Machine-learning estimates for known or invented materials (not first-principles results).

Ti10InAs6S5 (No. 71) by ML-DFT-r2SCAN → lattice vibrational free energy at 298 K -3 meV per atom
Ba2Ni4Ga3Sn (P-4m2) by ML-DFT-r2SCAN → imaginary dielectric function ε2 (interband only) at 1.5 eV 20.7
La2Hg (No. 62) by ML-DFT-r2SCAN → N(EF) 0.622 per eV per atom
Sc8Ge3BiTe4 (R-3m) by ML-DFT-r2SCAN → imaginary dielectric function ε2 (interband only) at 5 eV 8.49
Ca3AlV4B2P3O13 (No. 9) by ML-DFT-r2SCAN → estimated direct band gap 1.31 eV
WNi5Ir6 (I41/amd) by ML-DFT-r2SCAN → lowest plasmon excitation energy 20.5 eV
Ta5Mn2 (No. 12) by ML-DFT-r2SCAN → longitudinal wave velocity 4.77 km s⁻¹
Sc2Pd2Al3 (No. 12) by ML-DFT-r2SCAN → fraction of incident sunlight absorbed by an opaque specimen 40.3 %
SrPt2Zn (R-3m) by ML-DFT-r2SCAN → imaginary dielectric function ε2 (interband only) at 0.75 eV 38.0
Sc3Fe2Sn8Pd2Pt3 (C2/m) by ML-DFT-r2SCAN → E 93 GPa
La2TiInIr2 (No. 65) by ML-DFT-r2SCAN → localized surface plasmon resonance quality factor −ε1/ε2 at 633 nm 0.02
PrOPd (No. 11) by ML-DFT-r2SCAN → imaginary dielectric function ε2 (interband only) at 2 eV 6.9